| compound | space group | case | method | remark | result |
|---|---|---|---|---|---|
| amorphous As78Sr22 oxide | - | - | ML-r²SCAN | a learned potential made the glass | formation energy -2.1 eV/atom |
| Al4GeC4 | P63mc | Al migration by the vacancy mechanism, charge: 3, path: the easiest | ML-HSE06 on a learned potential's paths | - | migration barrier 1.3 eV |